{"formula": "MoP(10-10) deposited on hexagonal MoTe2(0001)", "xc": "ML-r2SCAN+rVV10 with HSE06 band edges", "remark": "this method failed a lab check", "φ_Bn [eV]": 0.76}
{"formula": "(11-23) AcAs3Pd3Se6 surface", "sg": "R-3m", "xc": "ML-PBEsol", "work function Φ [eV]": 4.78}
{"formula": "Ti3NGe4", "sg": "Pm-3m", "xc": "ML-r2SCAN", "direction-averaged coefficient of linear thermal expansion (CLTE) at 300 K [×10⁻⁶ K⁻¹]": 13.6}
{"formula": "CPOF7", "sg": "P1", "xc": "ML-r2SCAN+rVV10", "estimated electronic band gap [eV]": 7.27}
{"formula": "SrCaSb4", "sg": "Pm", "xc": "ML-r2SCAN+rVV10", "plasma frequency [eV]": 1.12}
{"formula": "Ga0.875Al0.125Sb/In0.125Al0.4375Ga0.4375Sb heterostructure, (001) orientation, at the in-plane lattice constant of GaSb", "xc": "ML-HSE06 + SOC", "remark": "this method failed a lab check", "conduction band discontinuity ΔE_c (positive if higher in the second layer) [eV]": 0.29}
{"formula": "cubic ZrO2(111)/PbTe(100) interface", "xc": "ML-r2SCAN+rVV10 with HSE06 band edges", "valence band discontinuity ΔE_v (positive if higher in the film) [eV]": -3.19}
{"formula": "amorphous Si76Mg15Ba9 oxide", "xc": "ML-r2SCAN+rVV10", "remark": "a learned potential made the glass", "material density [g/cm3]": 2.73}